Estimates, from a fitted model

compound | ML-estimated band gap [eV]
BBa6BrO7, 4.06
B6O17Rb4Si3 (Cc), 7.21
MoTe1.9Nd0.1, 0.30
Zn0.97Ca0.03O, 3.28
Pb0.9Sr0.1Te, 0.44
PbTe0.51Se0.49 (Fm-3m), 0.24
TlCd0.8Mg0.2AsS3, 2.17
Ca2HF10Sb, 6.95
ZnCu1.1Ag0.9SnS4, 1.55
Sr3S3ClO8, 5.40
CuIn0.8Al0.2Se2 (I-42d), 1.21
InEu3Se4Cl, 1.81
Rb2Te3Se3O16, 3.24
Sn2NaCo3O6, 1.63
B12GeO20 (I23), 6.57
Li2Sn0.9Ti0.1TeO6 (Pnn2), 3.91